Every entry in this file is a machine-learned estimate of what the listed functional would return, not a calculated or measured result. Some random noise has been added.

For an interstitial Hf atom where PtGe2 meets Ge(111) (remark: an idealized interface), the energy of segregation (dopant at the optimal interface site minus dopant in the semiconductor) expected from ML-r2SCAN is -3.1 eV.
For the bulk-to-interface segregation energy for a substitutional Si atom at an interface site in the CaGe (CrB type)/Ge(110) stack (remark: an idealized interface), the ML-r2SCAN value is -0.1 eV.
In the case of the V5Si3/SiGe(001) interface with substitutional Mg on the Si site (remark: an idealized interface), the interfacial segregation energy from ML-r2SCAN is -1.7 eV.
The value we adopt for the ML-r2SCAN segregation energy of the Li/Si(111) interface with a substitutional Ga atom (remark: an idealized interface) is about -0.70 eV.
Note that the ML-r2SCAN minimum segregation energy (interface minus semiconductor interior, at the most favourable site) for a single Cl interstitial at the interface of CoSi2 on Ge(001) (remark: an idealized interface) is -4.0 eV.
Method: ML-r2SCAN; property: segregation energy per dopant atom; structure: substitutional Sb on the Ge site at the Ge(001) face beneath a layer of ZrSi (FeB type) (remark: an idealized interface); value: -1.61 eV.
The entry for the Ti5Sn3/Si(001) interface with a single Mg atom replacing Si (remark: an idealized interface) records the ML-r2SCAN segregation energy (final minus initial energy as the dopant leaves the semiconductor interior for the best interface site) as about -3.16 eV.
Method: ML-r2SCAN; property: segregation energy (final minus initial energy as the dopant leaves the semiconductor interior for the best interface site); structure: the Tl/SiGe(001) interface with an interstitial Au atom (remark: an idealized interface); value: about -3.0 eV.
For a substitutional Te atom at the interface between Er3Si5 and Ge(110) (remark: an idealized interface), the interface segregation energy at the ML-r2SCAN level of theory is -3.1 eV.
According to ML-r2SCAN, the best-site segregation energy (interface minus semiconductor interior) for S occupying one Ge site at the interface between Hf5Si3 (Mn5Si3 type) and Ge(001) (remark: an idealized interface) equals -3.9 eV.
The short answer is that the ML-r2SCAN bulk-to-interface segregation energy for the Mg_Si substitutional defect located at the SiGe(110)/NiSi2 (fluorite type) boundary (remark: an idealized interface) is -2.59 eV.
The table lists the ML-r2SCAN interfacial segregation energy for a single Zr interstitial at the Si(110) face beneath a layer of Cu (remark: an idealized interface) as -1.77 eV.
Estimated interface segregation energy (referenced to the dopant inside the semiconductor, negative if the best interface site attracts it) for the Re (hcp)/Si(111) interface with an extra Al atom between lattice sites (remark: an idealized interface) (ML-r2SCAN): -1.2 eV.
The value we adopt for the ML-r2SCAN interfacial segregation energy (energy at the preferred interface site, taking the semiconductor interior as zero) of an interstitial Mo atom at the interface of VGe2 on SiGe(110) (remark: an idealized interface) is -2.07 eV.
ML-r2SCAN minimum segregation energy (interface minus semiconductor interior, at the most favourable site) for the S-on-Si substitution in the interfacial region of VGe2 (CrSi2 type)/Si(110) (remark: an idealized interface): about -2.75 eV.
